compound & space group & case & method & solution energy referenced to the solute's elemental chemical potential [eV] \\
\hline
fcc Ga & - & isolated Ru impurity & ML-r2SCAN & -0.6 \\
Cr & Im-3m & dilute Te solute & ML-r2SCAN & 2.2 \\
face-centered cubic Pt & - & isolated Ru impurity & ML-r2SCAN & -0.1 \\
W & Im-3m & dilute Zn solute & ML-r2SCAN & 1.2 \\